Surrogate-model predictions

Task: estimate the ML-r²SCAN+rVV10 result for Fm-3m YH2(111) on P-4m2 CdZnTe2(112) [zincblende (110)] (remark: this method failed a lab check: work of separation).
Answer: work of separation 0.98 J/m²

Q: What does ML-r²SCAN+rVV10 give for La2O3(110) (Ia-3) covered by LiBr(110) (Fm-3m)?
A: The work of separation is 0.93 J/m².

Q: What does ML-r²SCAN+rVV10 give for CuPN2(101) (I-42d) covered by NbRuSb(100) (F-43m)?
A: The work of separation is 2.99 J/m².

Q: What does ML-r²SCAN+rVV10 give for P6/mmm YSi2(10-11) on R-3m Pt3Te4(0001)?
A: The work of separation is 0.7 J/m².

Task: estimate the ML-r²SCAN+rVV10 result for Mg(0001) on C-ended WC(0001) (tungsten carbide structure) (remark: this method has passed no lab check, and failed one on pairs that react).
Answer: work of separation 4.39 J/m²

Task: estimate the ML-r²SCAN+rVV10 result for R-3m Ba2PCl(0001) on Pnma BaCu2S2(001).
Answer: work of separation 0.63 J/m²

Task: estimate the ML-r²SCAN+rVV10 result for Li2Se(110) (Fm-3m) covered by SmRh(110) (Pm-3m) (remark: this method failed a lab check: work of separation).
Answer: work of separation 1.02 J/m²

Q: What does ML-r²SCAN+rVV10 give for SrF2(110) (Fm-3m) covered by Co2MnGa(100) (Fm-3m) (remark: this method failed a lab check: work of separation)?
A: The work of separation is 0.83 J/m².

Task: estimate the ML-r²SCAN+rVV10 result for Cmcm YGe(010) on R-3m RbPrSe2(0001) (remark: this method failed a lab check: work of separation).
Answer: work of separation 0.42 J/m²

Task: estimate the ML-r²SCAN+rVV10 result for HoN(100) (Fm-3m) covered by TiRe(100) (Pm-3m) (remark: this method failed a lab check: work of separation).
Answer: work of separation 3.12 J/m²

Task: estimate the ML-r²SCAN+rVV10 result for Im-3m Mo(100) on I4/mmm TiAl3(001).
Answer: work of separation 4.23 J/m²

Q: What does ML-r²SCAN+rVV10 give for YSF(0001) (P6_3/mmc) covered by Al2O3(0001) (R-3c)?
A: The work of separation is 1.73 J/m².